Hf–C–N–H glass (30 at.% Hf, 33 at.% C, 28 at.% N and 9 at.% H, density 2.856 g/cm³) by ML-r2SCAN+rVV10 (remark: a learned potential made the glass) => Young's modulus E 299 GPa
RhAuSb2 (P-3m1), (0001) surface by ML-RPBE => H adsorption energy (RPBE) 0.4 eV
Zn2Au4CuMg (R-3m, rhombohedral) by ML-r2SCAN => Drude plasma frequency 8.3 eV
junction between Zn0.5Mg0.5S0.5Se0.5 and AlGaP (Al fraction 0.625), coherently strained to (001)-oriented Zn0.75Cd0.25Se by ML-HSE06 + SOC (remark: this method failed a lab check) => conduction band lineup (Al0.625Ga0.375P measured from Zn0.5Mg0.5S0.5Se0.5) -0.3 eV
Pnma SrSnO3(001) on R-3m Bi(0001) by ML-r2SCAN+rVV10 (remark: this method failed a lab check) => ideal work of separation 0.5 J/m2
Mg30BiO32 (P4/mmm, tetragonal), V_Bi^× center, Bi-rich conditions by ML-r2SCAN => formation energy 0.6 eV
CaB4S7 (Pmn21), Br on S's site by ML-r2SCAN with HSE06 band edges (remark: further charges may be stable) => (+/0) defect level above the top of the valence band 2.8 eV
Al-W-Si-Sr-O-N glass (cation ratio Al:W:Si:Sr = 58:21:18:3, N/(N+O) = 0.12) by ML-r2SCAN+rVV10 (remark: a learned potential made the glass) => Young's modulus E 104 GPa